{"compound": "a-Y2Zr2O7 on a GaN substrate", "method": "ML-r2SCAN with hybrid band edges", "remark": "a learned potential made the glass; this method failed a lab check", "electron barrier [eV]": 1.5}
{"compound": "a-Ba0.8Hf0.2O1.2 on a GaN substrate", "method": "ML-r2SCAN with hybrid band edges", "remark": "a learned potential made the glass; this method failed a lab check", "electron barrier [eV]": 1.2}
{"compound": "amorphous Hf0.8Ti0.2O2 on Si", "method": "ML-r2SCAN with hybrid band edges", "remark": "a learned potential made the glass; this method failed a lab check", "electron barrier [eV]": 1.0}
{"compound": "amorphous Dy0.7Hf0.3O1.65 on GaN", "method": "ML-r2SCAN with hybrid band edges", "remark": "a learned potential made the glass; this method failed a lab check; 4f levels left out", "electron barrier [eV]": 1.5}
{"compound": "a-Be0.8Si0.2O1.2 on a single-layer WSe2 substrate", "method": "ML-r2SCAN with hybrid band edges", "remark": "a learned potential made the glass; this method failed a lab check", "electron barrier [eV]": 2.6}
{"compound": "a-Sm0.7Ba0.3O1.35 on a single-layer MoSe2 substrate", "method": "ML-r2SCAN with hybrid band edges", "remark": "a learned potential made the glass; this method failed a lab check; 4f levels left out", "electron barrier [eV]": 2.9}
{"compound": "a-Hf0.6La0.4O1.54N0.17 on a single-layer MoS2 substrate", "method": "ML-r2SCAN with hybrid band edges", "remark": "a learned potential made the glass; this method failed a lab check", "electron barrier [eV]": 3.1}
{"compound": "a-Mg0.7B0.3O1.15 on a 4H-SiC substrate", "method": "ML-r2SCAN with hybrid band edges", "remark": "a learned potential made the glass; this method failed a lab check", "electron barrier [eV]": 0.8}
{"compound": "amorphous Ta0.8Sn0.2O2.4 on InAs", "method": "ML-r2SCAN with hybrid band edges", "remark": "a learned potential made the glass; this method failed a lab check", "electron barrier [eV]": 2.5}
{"compound": "amorphous Zn0.8Ti0.2O1.2 on 4H-SiC", "method": "ML-r2SCAN with hybrid band edges", "remark": "a learned potential made the glass; this method failed a lab check", "electron barrier [eV]": -1.1}
{"compound": "amorphous Dy0.7Er0.3O1.5 on 3C-SiC", "method": "ML-r2SCAN with hybrid band edges", "remark": "a learned potential made the glass; this method failed a lab check; 4f levels left out", "electron barrier [eV]": 2.7}
{"compound": "a-La0.6Lu0.4O1.5 on a Ge substrate", "method": "ML-r2SCAN with hybrid band edges", "remark": "a learned potential made the glass; this method failed a lab check", "electron barrier [eV]": 2.8}